Machine-learning estimates, not calculations

- Zr$_3$O (0001)/Sr$_2$Nb$_2$O$_7$ (010) stack: ML-predicted r²SCAN+rVV10 (remark: this method failed a lab check: work of separation) separation work 2.73 J/m²
- Pd (111)/SnO (001) (litharge structure): ML-predicted r²SCAN+rVV10 (remark: this method failed a lab check: a work of adhesion's change between two substrates) ideal work of separation (W$_{sep}$) 2.29 J/m²
- Nb (110)/Ti-terminated CaTiO$_3$ (010) (orthorhombic perovskite structure): ML-predicted r²SCAN+rVV10 (remark: this method failed a lab check: a work of adhesion's change between two substrates) ideal work of separation (W$_{sep}$) 2.52 J/m²
- NbGe$_2$ (10$\bar{1}$0)/Nb$_5$Se$_4$ (110) stack: ML-predicted r²SCAN+rVV10 separation work 1.66 J/m²
- Ti$_8$C$_5$ (01$\bar{1}$2)/CdZnTe$_2$ (112) [zincblende (110)] stack: ML-predicted r²SCAN+rVV10 (remark: this method failed a lab check: work of separation) separation work 1.46 J/m²
- InGa$_3$N$_4$ (010) [wurtzite (11-20)]/TmOI (001) stack: ML-predicted r²SCAN+rVV10 separation work 0.42 J/m²
- LiBr (100)/ZnSnF$_6$ (01$\bar{1}$2) stack: ML-predicted r²SCAN+rVV10 separation work 0.37 J/m²
- TmIn$_3$ (111)/Y$_4$C$_5$ (010) stack: ML-predicted r²SCAN+rVV10 separation work 2.11 J/m²
- LiI (110)/Ca$_2$PI (10$\bar{1}$4) stack: ML-predicted r²SCAN+rVV10 separation work 0.44 J/m²
- Tc (10$\bar{1}$0)/BeO (10$\bar{1}$0) stack: ML-predicted r²SCAN+rVV10 (remark: this method failed a lab check: work of separation) separation work 1.99 J/m²
- cubic NbN (100)/Hf$_3$AlN (010) stack: ML-predicted r²SCAN+rVV10 separation work 3.33 J/m²
- Mo (110)/PtSi (011) (MnP structure): ML-predicted r²SCAN+rVV10 (remark: this method has passed no lab check, and failed one on pairs that react) ideal work of separation (W$_{sep}$) 3.83 J/m²
- P4/mmm MnIr(110) on I4/mcm W5Si3(100): ML-predicted r²SCAN+rVV10 separation work 3.48 J/m²
- Hf$_5$Ge$_3$ (10$\bar{1}$0)/PrPt$_2$ (110) stack: ML-predicted r²SCAN+rVV10 separation work 4.25 J/m²
- NbP (103)/AuZn (110) stack: ML-predicted r²SCAN+rVV10 separation work 1.85 J/m²
- Fm-3m ZrC(100) on P4/mcc TaTe4(100): ML-predicted r²SCAN+rVV10 separation work 0.84 J/m²
- P-3m1 SrMg2Sb2(0001) on Cmme Pb2OClF(010): ML-predicted r²SCAN+rVV10 separation work 0.38 J/m²
- Pm-3m VTc(110) on Pnna BiNbO4(100): ML-predicted r²SCAN+rVV10 (remark: this method failed a lab check: work of separation) separation work 2.4 J/m²
- Mo$_3$B$_2$ (201)/LaOCl (001) stack: ML-predicted r²SCAN+rVV10 (remark: this method failed a lab check: work of separation) separation work 0.55 J/m²
- LuRh$_2$ (111)/rhombohedral LaAlO$_3$ (0001) stack: ML-predicted r²SCAN+rVV10 (remark: this method failed a lab check: work of separation) separation work 2 J/m²
- TiAlN$_2$ (001) [rock salt (100)]/MoC (10$\bar{1}$0) stack: ML-predicted r²SCAN+rVV10 separation work 4.55 J/m²
- Rb$_2$Te (110)/TiNiSn (100) stack: ML-predicted r²SCAN+rVV10 separation work 0.87 J/m²
- Ba$_2$SnO$_4$ (001)/SrMg$_2$Bi$_2$ (0001) stack: ML-predicted r²SCAN+rVV10 separation work 1.05 J/m²
- I-43d Cu15Si4(100) on P213 CoSi(100): ML-predicted r²SCAN+rVV10 separation work 2.92 J/m²